{"formula": "β-Al0.25Ga1.75O3/β-Sc0.25In0.25Lu1.5Te3 on β-Ga2O3(001)", "xc": "an ML model of a dielectric-dependent hybrid + SOC", "remark": "this method failed a lab check", "ΔEv (first layer relative to the second layer) [eV]": -0.9}